Estimated by a model fitted to DFT

compound & theory & remark & interfacial work of separation [J/m2] \\
\hline
hexagonal lanthanum(0001)/hexagonal lanthanum fluoride selenide (0001) & ML-r2SCAN+rVV10 & this method failed a lab check: work of separation & 1.32 \\
rhombohedral KLaO$_{2}$(10$\bar{1}$4)/orthorhombic copper antimony disulfide (001) & ML-r2SCAN+rVV10 & - & 0.64 \\
hexagonal magnesium(10$\bar{1}$0)/cubic VIr$_{3}$(100) & ML-r2SCAN+rVV10 & - & 3.75 \\
monoclinic tantalum triselenide (10$\bar{2}$)/cubic zirconia(110) & ML-r2SCAN+rVV10 & this method failed a lab check: work of separation & 0.32 \\
cubic LiGa(110)/orthorhombic germanium monosulfide (100) & ML-r2SCAN+rVV10 & this method failed a lab check: work of separation & 0.55 \\
cubic potassium(111)/trigonal AgScSe$_{2}$(10$\bar{1}$0) & ML-r2SCAN+rVV10 & this method failed a lab check: work of separation & 0.85 \\
cubic TbMg(110)/tetragonal Sr$_{3}$Ti$_{2}$O$_{7}$(001) & ML-r2SCAN+rVV10 & this method failed a lab check: work of separation & 1.45 \\
cubic VRh$_{3}$(100)/cubic PdCu$_{3}$(110) & ML-r2SCAN+rVV10 & - & 4.34 \\
trigonal discandium carbide (01$\bar{1}$1)/tetragonal TaRu(110) & ML-r2SCAN+rVV10 & - & 3.5 \\
hexagonal lead iodide (0001)/monoclinic PbTi$_{3}$O$_{7}$(001) & ML-r2SCAN+rVV10 & - & 0.27 \\
hexagonal molybdenum monocarbide (10$\bar{1}$0)/hexagonal rhenium(10$\bar{1}$0) & ML-r2SCAN+rVV10 & - & 5.65 \\
tetragonal tantalum dioxide (101)/hexagonal magnesium telluride (10$\bar{1}$0) & ML-r2SCAN+rVV10 & this method failed a lab check: work of separation & 0.64 \\